A fitted model's guesses for real and hypothetical materials

amorphous Hf₀.₆₁Ta₀.₂₆Zr₀.₀₉Al₀.₀₄O₂.₁₁
functional: ML-r2SCAN+rVV10
remark: a learned potential made the glass
formation energy: -3.5 eV/atom

tetragonal Ga₃Ir₂Rh in P4/mmm, No. 123
functional: ML-r²SCAN
B0: 234 GPa

tetragonal Ga₂O in P4/nmm, No. 129
functional: ML-r²SCAN
elastic shear modulus: 33 GPa

amorphous Zn₀.₄₂Al₀.₃Sn₀.₁₄In₀.₁₄O₁.₃₆
functional: ML-r2SCAN+rVV10
remark: a learned potential made the glass
ρ: 5.3 g cm⁻³

triclinic SrCo₂As₂O₈ in P1̄, No. 2
functional: ML-r2SCAN+U and HSE06
static dielectric constant κ: 9

triclinic V₁₃S₁₆(001) slab in P1̄, No. 2
functional: ML-r²SCAN
ionization energy: 5.0 eV

monoclinic GaSbTe₂Rh₂ in Cc, No. 9
functional: ML-r²SCAN
plasma energy ħω_p: 1.1 eV

cubic Bi₁₂LaSr₁₅Cl₄ in Im3̄m, No. 229
functional: ML-r2SCAN+rVV10
B0: 32 GPa

P4/mmm FeNi(100) on C2/m HgCdO₂(111̄)
functional: ML-r2SCAN+rVV10
remark: this method failed a lab check
work of separation W_sep: 2.4 J/m2

amorphous Zr₀.₇₇Ge₀.₁₄B₀.₀₉O₁.₉₆
functional: ML-r²SCAN
remark: a learned potential made the glass
static dielectric constant ε0: 19

Imm2 Cu₂SnTe₃(010)/F4̄3m GaSb(110)
functional: ML-r2SCAN+rVV10 with HSE06 band edges
remark: this method failed a lab check
Ec − EF at the interface: 0.6 eV

junction between InₓGa₁₋ₓAs (x = 0.75) and InₓGa₁₋ₓP (x = 0.8125) grown on In₀.₅Al₀.₅As(001)
functional: ML-HSE06 + SOC
remark: this method failed a lab check
valence band offset (first layer relative to the second layer): 0.5 eV

junction between In₀.₄₃₇₅Al₀.₁₂₅Ga₀.₄₃₇₅P and Si₁₋ₓGeₓ (x = 0.9375) grown on Ge(110)
functional: ML-HSE06 + SOC
remark: this method failed a lab check
valence band offset (first layer relative to the second layer): -1.1 eV

hexagonal Al₃Ga₂CuEr₃(101̄0) slab in P6̄2m, No. 189
functional: ML-r²SCAN
surface energy per unit area: 1.4 J/m2

amorphous Si35Zn30Zr18N17 oxide
functional: ML-r2SCAN+rVV10
remark: a learned potential made the glass
elastic modulus (E): 81 GPa

Cs2Rb2RuO4 in C2/m
functional: ML-r²SCAN
conduction-band effective mass: 13 m_0